{"compound": "indium gallium tin selenide (In2Ga2SnSe4)", "space_group": "P63/mmc", "method": "ML-r2SCAN+rVV10", "hydrostatic pressure coefficient of the energy gap [meV/GPa]": -22}
{"compound": "Li2CaGeO4", "space_group": "I-42m", "system": "300 K", "method": "ML-r²SCAN", "median mean free path of heat-carrying phonons [nm]": 16.3}
{"compound": "Sr2Sm2MnO6", "space_group": "P213", "system": "at 300 K", "method": "ML-r2SCAN+U", "phonon thermal conductivity for a grain size of 100 nm [W m⁻¹ K⁻¹]": 1.47}
{"compound": "SrAu2GeP", "space_group": "P4/nmm", "method": "ML-r²SCAN", "interband part of Im ε(ω) at a photon energy of 2 eV": 10.4}